Estimated by a model fitted to DFT

Calculations on interstitial iron adjacent to iodine substituting for oxygen in tetragonal rutile tin(IV) oxide with surrogate hybrid DFT (HSE06) yield a binding energy (positive if they attract) (I_O(+1) + Fe_i(+1) → I_O–Fe_i(+2)) of -0.28 eV.
With estimated hybrid DFT (HSE06), we obtain for Al on Hf's site next to interstitial O in monoclinic HfO2 (space group P21/c) a binding energy (positive if they attract) (Al_Hf(0) + O_i(+2) → Al_Hf–O_i(+2)) of 1.24 eV.
With ML-hybrid DFT (HSE06), we obtain for interstitial manganese adjacent to a gallium-on-antimony antisite in zinc-blende gallium(III) antimonide (space group F-43m) a binding energy (positive if they attract) (Ga_Sb(-2) + Mn_i(+1) → Ga_Sb–Mn_i(-1)) of 1.04 eV.
With surrogate hybrid DFT (HSE06), we obtain for Mn on Al's site next to interstitial K in wurtzite AlN (space group P63mc) a binding energy (positive if they attract) (Mn_Al(0) + K_i(+1) → Mn_Al–K_i(+1)) of 0.37 eV.
Calculations on Nb on Zn's site next to interstitial K in ZnTe (space group F-43m) with surrogate hybrid DFT (HSE06) yield a binding energy (positive if they attract) (Nb_Zn(+1) + K_i(+1) → Nb_Zn–K_i(+2)) of -0.16 eV.
With ML-hybrid DFT (HSE06), we obtain for interstitial beryllium adjacent to tellurium substituting for nitrogen in hexagonal gallium mononitride a binding energy (positive if they attract) (Te_N(+1) + Be_i(+2) → Te_N–Be_i(+3)) of -0.86 eV.
With ML-estimated hybrid DFT (HSE06), we obtain for yttrium substituting for gallium adjacent to sulfur substituting for arsenic in zinc-blende gallium monoarsenide (space group F-43m) a binding energy (positive if they attract) (Fermi level at mid-gap) of 0.33 eV.
With ML-hybrid DFT (HSE06), we obtain for the scandium vacancy adjacent to zinc substituting for scandium in cubic scandium sesquioxide a binding energy (positive if they attract) (Zn_Sc(0) + v_Sc(0) → Zn_Sc–v_Sc(0)) of 1.12 eV.
With ML-predicted hybrid DFT (HSE06), we obtain for interstitial nitrogen adjacent to scandium substituting for silicon in 4H-carborundum a binding energy (positive if they attract) (Sc_Si(-1) + N_i(-1) → Sc_Si–N_i(-2)) of 0.16 eV.
Calculations on tungsten substituting for hafnium adjacent to phosphorus substituting for zirconium in ordered Hf<sub>0.5</sub>Zr<sub>0.5</sub>O<sub>2</sub> (space group Pc) (an ordered alloy) with ML-estimated hybrid DFT (HSE06) yield a binding energy (positive if they attract) (Fermi level at the conduction band's bottom) of -0.65 eV.
With ML-hybrid DFT (HSE06), we obtain for interstitial hydrogen adjacent to carbon substituting for strontium in tetragonal strontium titanium trioxide a binding energy (positive if they attract) (C_Sr(+2) + H_i(+1) → C_Sr–H_i(+3)) of 0.99 eV.
With ML-hybrid DFT (HSE06), we obtain for the oxygen vacancy adjacent to rhenium substituting for gallium in β-gallium sesquioxide (space group C2/m) a binding energy (positive if they attract) (Fermi level at the host's own trapped hole's level) of -2.61 eV.
Calculations on interstitial manganese adjacent to a substitutional phosphorus impurity in germanium-I with estimated hybrid DFT (HSE06) yield a binding energy (positive if they attract) (between neutral defects) of 0.3 eV.
Calculations on nitrogen substituting for oxygen adjacent to barium substituting for germanium in tetragonal germanium(IV) oxide with surrogate hybrid DFT (HSE06) yield a binding energy (positive if they attract) (Ba_Ge(-2) + N_O(0) → Ba_Ge–N_O(-2)) of -0.05 eV.
Calculations on interstitial copper adjacent to interstitial chlorine in diamond cubic elemental silicon with ML-estimated hybrid DFT (HSE06) yield a binding energy (positive if they attract) (Fermi level at the conduction band's bottom) of 0.88 eV.
Calculations on the nitrogen vacancy adjacent to sodium substituting for silicon in sinoite (disilicon dinitride oxide) with ML-predicted hybrid DFT (HSE06) yield a binding energy (positive if they attract) (Na_Si(-3) + v_N(-1) → Na_Si–v_N(-4)) of -0.6 eV.
Calculations on tellurium substituting for fluorine adjacent to barium substituting for calcium in calcium difluoride (space group Fm-3m) with ML-predicted hybrid DFT (HSE06) yield a binding energy (positive if they attract) (Ba_Ca(0) + Te_F(-1) → Ba_Ca–Te_F(-1)) of 0.49 eV.
With estimated hybrid DFT (HSE06), we obtain for interstitial nickel adjacent to nitrogen substituting for oxygen in cuprite (red copper oxide) a binding energy (positive if they attract) (Fermi level at the conduction band's bottom) of 0.25 eV.
With ML-estimated hybrid DFT (HSE06), we obtain for manganese substituting for boron adjacent to lanthanum substituting for boron in h-boron nitride (space group P6<sub>3</sub>/mmc) a binding energy (positive if they attract) (between neutral defects) of 1.03 eV.
With ML-predicted hybrid DFT (HSE06), we obtain for interstitial sodium adjacent to gallium substituting for oxygen in bixbyite yttrium sesquioxide a binding energy (positive if they attract) (Ga_O(-1) + Na_i(+1) → Ga_O–Na_i(0)) of 0.64 eV.
With ML-hybrid DFT (HSE06), we obtain for Li on Ge's site next to a vacancy of Ge in zinc-blende SiGe (space group F-43m) (an ordered alloy) a binding energy (positive if they attract) (Fermi level at the conduction band's bottom) of 0.35 eV.
With ML-hybrid DFT (HSE06), we obtain for interstitial hydrogen adjacent to carbon substituting for oxygen in hafnium(IV) silicate (space group I4<sub>1</sub>/amd) a binding energy (positive if they attract) (C_O(-1) + H_i(+1) → C_O–H_i(0)) of 2.28 eV.
With ML-predicted hybrid DFT (HSE06), we obtain for Ba on La's site next to Ba on La's site in rhombohedral LaAlO3 (space group R-3c) a binding energy (positive if they attract) (Ba_La(0) + Ba_La(0) → Ba_La–Ba_La(0)) of 0.36 eV.
With ML-estimated hybrid DFT (HSE06), we obtain for gallium substituting for silicon adjacent to arsenic substituting for oxygen in low quartz (silicon(IV) oxide) a binding energy (positive if they attract) (As_O(+3) + Ga_Si(+1) → As_O–Ga_Si(+4)) of 5.39 eV.
With ML-predicted hybrid DFT (HSE06), we obtain for silicon substituting for zinc adjacent to iron substituting for zinc in indium gallium zinc oxide (space group P2/m) (an ordered alloy) a binding energy (positive if they attract) (Fe_Zn(0) + Si_Zn(+2) → Fe_Zn–Si_Zn(+2)) of 0.13 eV.
Calculations on a substitutional silicon impurity adjacent to a substitutional silver impurity in carbon (space group Fd-3m) with ML-estimated hybrid DFT (HSE06) yield a binding energy (positive if they attract) (Ag_C(-3) + Si_C(0) → Ag_C–Si_C(-3)) of -0.99 eV.
Calculations on zinc substituting for aluminum adjacent to lithium substituting for aluminum in α-aluminum(III) oxide (space group R-3c) with ML-estimated hybrid DFT (HSE06) yield a binding energy (positive if they attract) (Li_Al(-1) + Zn_Al(-1) → Li_Al–Zn_Al(-2)) of -0.07 eV.
With ML-predicted hybrid DFT (HSE06), we obtain for interstitial iron adjacent to lanthanum substituting for zirconium in monoclinic zirconium(IV) oxide (space group P2<sub>1</sub>/c) a binding energy (positive if they attract) (Fermi level at mid-gap) of 0.46 eV.
With ML-hybrid DFT (HSE06), we obtain for boron substituting for indium adjacent to silver substituting for indium in bixbyite diindium trioxide (space group Ia-3) a binding energy (positive if they attract) (Ag_In(0) + B_In(+1) → Ag_In–B_In(+1)) of 0.72 eV.
Calculations on carbon substituting for oxygen adjacent to carbon substituting for oxygen in A-lanthanum sesquioxide with ML-predicted hybrid DFT (HSE06) yield a binding energy (positive if they attract) (C_O(+2) + C_O(+4) → C_O–C_O(+6)) of 1.92 eV.